Rough figures, taken from calculations and perturbed at random

[approximate HSE06] HfZrO4 (space group Pc), nearest-neighbour configuration of the Hf monovacancy and Si on the Hf sublattice, an ordered alloy (remark: Si_Hf–v_Hf(-4) may not be converged; some electrons of Si_Hf(-2) may be the host's own; v_Hf can rearrange into a lower defect): complex binding energy with E_F at the conduction band's bottom = 0.02 eV
[approximate HSE06] baddeleyite (ZrO2), complex of Ge replacing a Zr atom and a Nb atom occupying a Zr site: energy lowering upon pairing, Ge_Zr(-2) + Nb_Zr(+1) → Ge_Zr–Nb_Zr(-1) = 0.41 eV